{"formula": "K2CdP2S6", "sg": "P21/c", "xc": "ML-r2SCAN+rVV10", "energy offset of the second conduction band from the first [eV]": 0.1}
{"formula": "Rb2PdBr2Cl2", "sg": "Cmmm, No. 65", "xc": "ML-r2SCAN+rVV10", "energy offset of the second conduction band from the first [eV]": 3.9}
{"formula": "BiOF", "sg": "P21, No. 4", "xc": "ML-r2SCAN+rVV10", "energy offset of the second conduction band from the first [eV]": 0.5}
{"formula": "PdSe2", "sg": "P21/c", "xc": "ML-r2SCAN+rVV10", "energy offset of the second conduction band from the first [eV]": 0.3}
{"formula": "ZnCoF5", "sg": "P-1, No. 2", "xc": "ML-DFT-r2SCAN", "energy offset of the second conduction band from the first [eV]": 0.1}
{"formula": "Ba2B2O5", "sg": "P1, No. 1", "xc": "ML-DFT-r2SCAN", "energy offset of the second conduction band from the first [eV]": 1.0}
{"formula": "OsTeS", "sg": "P213, No. 198", "xc": "ML-DFT-r2SCAN", "energy offset of the second conduction band from the first [eV]": 1.6}
{"formula": "Rb2NbO2Cl3", "sg": "Pnma", "xc": "ML-DFT-r2SCAN", "energy offset of the second conduction band from the first [eV]": 0.0}
{"formula": "BaMg2TeO6", "sg": "R-3, No. 148", "xc": "ML-DFT-r2SCAN", "energy offset of the second conduction band from the first [eV]": 2.4}
{"formula": "Li2Zr2PbSe6", "sg": "C2/m, No. 12", "xc": "ML-r2SCAN+rVV10", "energy offset of the second conduction band from the first [eV]": 0.2}
{"formula": "Pb2BiO2I2F", "sg": "P-1, No. 2", "xc": "ML-r2SCAN+rVV10", "energy offset of the second conduction band from the first [eV]": 0.5}
{"formula": "NiCdS2", "sg": "Cm, No. 8", "xc": "ML-DFT-r2SCAN", "energy offset of the second conduction band from the first [eV]": 0.4}
{"formula": "CuInHfSe3", "sg": "Cmcm, No. 63", "xc": "ML-DFT-r2SCAN", "energy offset of the second conduction band from the first [eV]": 0.0}
{"formula": "V2Cd2PO2F7", "sg": "Pma2, No. 28", "xc": "ML-r2SCAN+rVV10", "energy offset of the second conduction band from the first [eV]": 0.0}
{"formula": "K2Na4LaPuCl12", "sg": "R3, No. 146", "xc": "ML-r2SCAN+rVV10", "energy offset of the second conduction band from the first [eV]": 0.2}
{"formula": "HgSe2S4", "sg": "C2, No. 5", "xc": "ML-DFT-r2SCAN", "energy offset of the second conduction band from the first [eV]": 0.4}
{"formula": "Rb2PbTi2Te6", "sg": "C2/m, No. 12", "xc": "ML-r2SCAN+rVV10", "energy offset of the second conduction band from the first [eV]": 0.1}
{"formula": "LiAgIrF6", "sg": "C2/c, No. 15", "xc": "ML-DFT-r2SCAN", "energy offset of the second conduction band from the first [eV]": 0.0}
{"formula": "NaLuMg2F8", "sg": "I422, No. 97", "xc": "ML-DFT-r2SCAN", "energy offset of the second conduction band from the first [eV]": 2.1}
{"formula": "C15H12I2O", "sg": "Cc, No. 9", "xc": "ML-r2SCAN+rVV10", "energy offset of the second conduction band from the first [eV]": 0.0}
{"formula": "Ba6SrCaTa4O18", "sg": "P-1, No. 2", "xc": "ML-DFT-r2SCAN", "energy offset of the second conduction band from the first [eV]": 0.0}
{"formula": "In(CrO3)(OH)", "sg": "P-1", "xc": "ML-DFT-r2SCAN", "energy offset of the second conduction band from the first [eV]": 0.1}
{"formula": "CsTlSnBr4", "sg": "I4mm, No. 107", "xc": "ML-r2SCAN+rVV10", "energy offset of the second conduction band from the first [eV]": 0.0}
{"formula": "RbSnF5", "sg": "Imma, No. 74", "xc": "ML-DFT-r2SCAN", "energy offset of the second conduction band from the first [eV]": 2.9}
{"formula": "C9H10N3O9La", "sg": "P-1", "xc": "ML-r2SCAN+rVV10", "energy offset of the second conduction band from the first [eV]": 0.1}
{"formula": "Mg3TeSe2", "sg": "Cm", "xc": "ML-r2SCAN+rVV10", "energy offset of the second conduction band from the first [eV]": 1.0}
{"formula": "Rh2Se2ICl", "sg": "Cm, No. 8", "xc": "ML-r2SCAN+rVV10", "energy offset of the second conduction band from the first [eV]": 0.5}
{"formula": "Rb2KGaF6", "sg": "R-3, No. 148", "xc": "ML-DFT-r2SCAN", "energy offset of the second conduction band from the first [eV]": 2.7}
{"formula": "Ba7Al2SnSe10", "sg": "P312, No. 149", "xc": "ML-DFT-r2SCAN", "energy offset of the second conduction band from the first [eV]": 0.1}
{"formula": "BaInIO6", "sg": "P-31c, No. 163", "xc": "ML-DFT-r2SCAN", "energy offset of the second conduction band from the first [eV]": 0.6}
{"formula": "SrAgSbSe3", "sg": "C2/c, No. 15", "xc": "ML-r2SCAN+rVV10", "energy offset of the second conduction band from the first [eV]": 0.2}
{"formula": "TlAgMoO3", "sg": "Iba2", "xc": "ML-r2SCAN+rVV10", "energy offset of the second conduction band from the first [eV]": 0.3}